Machine-learning estimates for materials that may not exist.

crystal & method & remark & mass per unit volume [g/cm3] \\
\hline
amorphous Ge27Sb22Se30Bi21 & ML-r²SCAN+rVV10 & a learned potential made the glass & 5.81 \\
amorphous germanium-antimony-sulfur (46 at.% Ge, 18 at.% Sb and 36 at.% S) & ML-r²SCAN+rVV10 & a learned potential made the glass & 4.41 \\
amorphous Si84Fe16 oxynitride with 50% N & ML-r²SCAN+rVV10 & a learned potential made the glass & 3.04 \\
amorphous Sc-Ta-Zr-O (cation ratio Sc:Ta:Zr = 39:34:27) & ML-r²SCAN+rVV10 & a learned potential made the glass & 6.04 \\
amorphous Al-Ta-O (cation ratio Al:Ta = 61:39) & ML-r²SCAN+rVV10 & a learned potential made the glass & 5.55 \\
amorphous Al24Si16.7O39.1N20.2 & ML-r²SCAN+rVV10 & a learned potential made the glass & 2.96 \\
amorphous Zn-In-Ge-Si-O (cation ratio Zn:In:Ge:Si = 64:15:11:10) & ML-r²SCAN+rVV10 & a learned potential made the glass & 5.30 \\
amorphous indium-germanium-tellurium (10 at.% In, 11 at.% Ge and 79 at.% Te) & ML-r²SCAN+rVV10 & a learned potential made the glass & 5.64 \\